Properties predicted by machine learning for possibly hypothetical materials.

1. La₂Pd₂Ga [C2/m]: ML-r²SCAN cohesive energy with spin-orbit coupling 4.56 eV/atom
2. Ba₂Ca₄Fe₃Bi₃Se₁₀S₅ [P1̄]: ML-r2SCAN+rVV10 cohesive energy with spin-orbit coupling 4.08 eV/atom
3. La₅Ga₂ [C2/c]: ML-r2SCAN+rVV10 cohesive energy with spin-orbit coupling 4.14 eV/atom
4. Lu₃Al₄Cr₉Te₂₄ [P4/mmm]: ML-r²SCAN cohesive energy with spin-orbit coupling 3.33 eV/atom
5. Ta₂Ni₇ [C2/m]: ML-r²SCAN cohesive energy with spin-orbit coupling 5.52 eV/atom
6. Zr₈UCu₄As₄P₄ [P1]: ML-r²SCAN cohesive energy with spin-orbit coupling 5.39 eV/atom
7. Cs2TeS3 [Pnma]: ML-r2SCAN+rVV10 cohesive energy with spin-orbit coupling 3.04 eV/atom
8. Tl₃BrCl₂ [Immm]: ML-r2SCAN+rVV10 cohesive energy with spin-orbit coupling 2.56 eV/atom
9. VTi₂Pt₉ [P4/mmm]: ML-r²SCAN cohesive energy with spin-orbit coupling 5.81 eV/atom
10. Y₅PSe₅ [C2/m]: ML-r2SCAN+rVV10 cohesive energy with spin-orbit coupling 5.57 eV/atom
11. Mo₆RhMn₅ [I4mm]: ML-r²SCAN cohesive energy with spin-orbit coupling 4.57 eV/atom
12. Y₄Ir₃Cu [P4/mmm]: ML-r²SCAN cohesive energy with spin-orbit coupling 5.66 eV/atom
13. CoSiPd₆ [P4/mmm]: ML-r²SCAN cohesive energy with spin-orbit coupling 4.45 eV/atom
14. Bi4InTe7 [P-3m1]: ML-r2SCAN+rVV10 cohesive energy with spin-orbit coupling 2.40 eV/atom
15. HfCoNi₂ [P4/mmm]: ML-r²SCAN cohesive energy with spin-orbit coupling 5.30 eV/atom
16. TlAg₃ZrTe₄ [P4̄3m]: ML-r2SCAN+rVV10 cohesive energy with spin-orbit coupling 3.27 eV/atom
17. Pd₈In₂S [Immm]: ML-r²SCAN cohesive energy with spin-orbit coupling 4.05 eV/atom
18. Fr₃BiPCl₉ [P3̄m1]: ML-r2SCAN+rVV10 cohesive energy with spin-orbit coupling 3.01 eV/atom
19. Ta₅Ir₇ [Pmm2]: ML-r²SCAN cohesive energy with spin-orbit coupling 7.39 eV/atom
20. SnGePdPtRh₄ [P4/mmm]: ML-r²SCAN cohesive energy with spin-orbit coupling 4.92 eV/atom
21. WRh₄Mg₃ [C2/m]: ML-r²SCAN cohesive energy with spin-orbit coupling 4.67 eV/atom
22. KTaTeO₆ [P3̄1c]: ML-r²SCAN cohesive energy with spin-orbit coupling 5.10 eV/atom
23. Tl₂V₂Cu₃Pt₄Au [Cmme]: ML-r²SCAN cohesive energy with spin-orbit coupling 4.25 eV/atom
24. La₃PtO [C2/m]: ML-r2SCAN+rVV10 cohesive energy with spin-orbit coupling 5.87 eV/atom
25. TiCd₃Cu₃Te₂O₁₄ [I2₁3]: ML-r²SCAN cohesive energy with spin-orbit coupling 4.09 eV/atom
26. HfTaMo6 [Amm2]: ML-r²SCAN cohesive energy with spin-orbit coupling 6.02 eV/atom
27. LaPt₃In [Cmcm]: ML-r²SCAN cohesive energy with spin-orbit coupling 5.19 eV/atom
28. MgCoIrSn [F4̄3m]: ML-r²SCAN cohesive energy with spin-orbit coupling 4.14 eV/atom
29. CuMnIn2Te4 [I-42m]: ML-r2SCAN+rVV10 cohesive energy with spin-orbit coupling 2.99 eV/atom
30. Ca3RhSn3 [C2/m]: ML-r²SCAN cohesive energy with spin-orbit coupling 3.69 eV/atom
31. CaHfV₂O₈ [I4̄m2]: ML-r²SCAN cohesive energy with spin-orbit coupling 6.45 eV/atom
32. Tl₂Zn₃S₄ [Ibam]: ML-r²SCAN cohesive energy with spin-orbit coupling 2.76 eV/atom